Q: What does ML-HSE06+SOC give for the interface of In0.1875Al0.8125As0.375P0.625 with Al0.875Ga0.125As, strained to MgS0.3125Te0.6875 (001) (remark: this method failed a lab check)?
A: The valence band offset of In0.1875Al0.8125As0.375P0.625 with respect to Al0.875Ga0.125As is -0.12 eV.

Q: What does ML-HSE06+SOC give for the interface of Si0.09375Ge0.875Sn0.03125 with Si0.4375Ge0.5625, strained to Si0.75Ge0.25 (110) (remark: this method failed a lab check)?
A: The valence band offset of Si0.09375Ge0.875Sn0.03125 with respect to Si0.4375Ge0.5625 is 0.45 eV.

Task: estimate the ML-HSE06+SOC result for the interface of GaAs with Zn0.25Mg0.75S0.375Se0.625, strained to GaAs (001) (remark: this method failed a lab check).
Answer: valence band offset of GaAs with respect to Zn0.25Mg0.75S0.375Se0.625 1.75 eV

Q: What does ML-HSE06+SOC give for the interface of Al0.5Ga0.5As with GaP0.9375Sb0.0625, strained to GaAs0.25P0.75 (001) (remark: this method failed a lab check)?
A: The valence band offset of Al0.5Ga0.5As with respect to GaP0.9375Sb0.0625 is 0.15 eV.

Q: What does ML-HSE06+SOC give for the interface of GaAs with In0.5Ga0.5As0.125P0.875, strained to AlAs (001) (remark: this method failed a lab check)?
A: The valence band offset of GaAs with respect to In0.5Ga0.5As0.125P0.875 is 0.38 eV.

Q: What does ML-HSE06+SOC give for the interface of Si0.96875Ge0.03125 with In0.25Al0.75As0.375P0.625, strained to GaAs (001) (remark: this method failed a lab check)?
A: The valence band offset of Si0.96875Ge0.03125 with respect to In0.25Al0.75As0.375P0.625 is 0.53 eV.

Q: What does ML-HSE06+SOC give for the interface of Si0.5625Ge0.4375 with Si0.0625Ge0.9375, strained to Ge (110) (remark: this method failed a lab check)?
A: The valence band offset of Si0.5625Ge0.4375 with respect to Si0.0625Ge0.9375 is -0.30 eV.

Task: estimate the ML-HSE06+SOC result for the interface of GaAs with GaAs0.8125P0.1875, strained to Zn0.75Cd0.25Se (001) (remark: this method failed a lab check).
Answer: valence band offset of GaAs with respect to GaAs0.8125P0.1875 0.03 eV

Q: What does ML-HSE06+SOC give for the interface of Hg0.3125Zn0.1875Mg0.5S0.4375Se0.3125Te0.25 with In0.625Al0.25Ga0.125As, strained to GaP0.3125Sb0.6875 (001) (remark: this method failed a lab check)?
A: The valence band offset of Hg0.3125Zn0.1875Mg0.5S0.4375Se0.3125Te0.25 with respect to In0.625Al0.25Ga0.125As is -0.60 eV.

Task: estimate the ML-HSE06+SOC result for the interface of In0.625Ga0.375As with Al0.3125Ga0.6875As0.9375Sb0.0625, strained to InP (110) (remark: this method failed a lab check).
Answer: valence band offset of In0.625Ga0.375As with respect to Al0.3125Ga0.6875As0.9375Sb0.0625 0.01 eV

Task: estimate the ML-HSE06+SOC result for In0.5625Ga0.4375As/In0.5Al0.5As0.75Sb0.25 on InP(001) (remark: this method failed a lab check).
Answer: valence band offset of In0.5625Ga0.4375As with respect to In0.5Al0.5As0.75Sb0.25 -0.09 eV

Task: estimate the ML-HSE06+SOC result for the interface of In0.3125Ga0.6875Sb with In0.625Al0.375Sb, strained to InAs0.8Sb0.2 (001) (remark: this method failed a lab check).
Answer: valence band offset of In0.3125Ga0.6875Sb with respect to In0.625Al0.375Sb 0.07 eV

Task: estimate the ML-HSE06+SOC result for the interface of Al0.9375Ga0.0625As with In0.375Ga0.625As0.3125P0.6875, strained to InP (110) (remark: this method failed a lab check).
Answer: valence band offset of Al0.9375Ga0.0625As with respect to In0.375Ga0.625As0.3125P0.6875 -0.23 eV

Task: estimate the ML-HSE06+SOC result for the interface of Al0.875Ga0.125As with InAs0.25P0.75, strained to GaAs (001) (remark: this method failed a lab check).
Answer: valence band offset of Al0.875Ga0.125As with respect to InAs0.25P0.75 -0.36 eV

Task: estimate the ML-HSE06+SOC result for the interface of In0.125Ga0.875N with Ga0.125Al0.875N, strained to GaN (0001) (remark: this method failed a lab check).
Answer: valence band offset of In0.125Ga0.875N with respect to Ga0.125Al0.875N 0.66 eV

Task: estimate the ML-HSE06+SOC result for the interface of In0.3125Ga0.6875As0.25Sb0.75 with GaAs0.0625Sb0.9375, strained to AlAs0.0625Sb0.9375 (001) (remark: this method failed a lab check).
Answer: valence band offset of In0.3125Ga0.6875As0.25Sb0.75 with respect to GaAs0.0625Sb0.9375 -0.07 eV

Q: What does ML-HSE06+SOC give for the interface of Al0.5Ga0.5As0.625Sb0.375 with Al0.625Ga0.375As0.625P0.375, strained to GaAs (110) (remark: this method failed a lab check)?
A: The valence band offset of Al0.5Ga0.5As0.625Sb0.375 with respect to Al0.625Ga0.375As0.625P0.375 is 0.85 eV.

Q: What does ML-HSE06+SOC give for the interface of In0.375Ga0.625As0.0625Sb0.9375 with GaAs0.4375Sb0.5625, strained to In0.875Al0.125As (001) (remark: this method failed a lab check)?
A: The valence band offset of In0.375Ga0.625As0.0625Sb0.9375 with respect to GaAs0.4375Sb0.5625 is 0.29 eV.

Task: estimate the ML-HSE06+SOC result for the interface of In0.3125Al0.6875N with Al0.625Ga0.375N, strained to AlSb (0001) (remark: this method failed a lab check).
Answer: valence band offset of In0.3125Al0.6875N with respect to Al0.625Ga0.375N 0.09 eV

Q: What does ML-HSE06+SOC give for the interface of In0.4375Ga0.5625As0.4375Sb0.5625 with AlAs0.125Sb0.875, strained to Al0.0625Ga0.9375Sb (001) (remark: this method failed a lab check)?
A: The valence band offset of In0.4375Ga0.5625As0.4375Sb0.5625 with respect to AlAs0.125Sb0.875 is 0.30 eV.

Q: What does ML-HSE06+SOC give for the interface of MgS0.25Se0.625Te0.125 with GaAs0.1875Sb0.8125, strained to InP (001) (remark: this method failed a lab check)?
A: The valence band offset of MgS0.25Se0.625Te0.125 with respect to GaAs0.1875Sb0.8125 is -2.11 eV.

Q: What does ML-HSE06+SOC give for the interface of InAs with GaAs0.4375Sb0.5625, strained to In0.6875Ga0.3125As (001) (remark: this method failed a lab check)?
A: The valence band offset of InAs with respect to GaAs0.4375Sb0.5625 is -0.32 eV.

Q: What does ML-HSE06+SOC give for the interface of Si0.125Ge0.875 with ZnSe, strained to GaAs (001) (remark: this method failed a lab check)?
A: The valence band offset of Si0.125Ge0.875 with respect to ZnSe is 1.44 eV.

Q: What does ML-HSE06+SOC give for the interface of Si0.4375Ge0.5Sn0.0625 with Ge0.875Sn0.125, strained to GaAs (001) (remark: this method failed a lab check)?
A: The valence band offset of Si0.4375Ge0.5Sn0.0625 with respect to Ge0.875Sn0.125 is -0.52 eV.